Estimates, from a fitted model

# ML-estimated band-gap energy [eV]
Ba$_{0.4}$Zn$_{0.6}$S, 3.20
Na3Zn(AlS2)5, 3.98
Na$_{3}$In$_{2}$H$_{3}$O$_{6}$, 4.13
DyP$_{2}$BiO$_{8}$ (space group I4$_{1}$/amd), 4.63
Cu$_{4}$Nd$_{2}$Se$_{8}$Te$_{3}$W$_{2}$, 1.10
Ba$_{2}$As$_{0.42}$Bi$_{1.58}$Se$_{5}$, 0.96
Cs19Hg7H19C4S19N4, 2.65
Bi$_{2}$Te$_{1.3}$S$_{1.7}$, 0.28
RhS$_{6}$Br$_{3}$, 1.66
Zn$_{0.92}$Cd$_{0.08}$Te, 2.21
RbLu$_{7}$Te$_{11}$, 1.14
NdAgO$_{2}$, 3.40
YCl3O9, 7.07
CsScCdS$_{3}$, 2.78
Sr$_{3}$Er$_{0.38}$Tm$_{1.62}$As$_{4}$S$_{16}$ (space group Pbcn), 2.27
La4Mo(SO)4, 1.38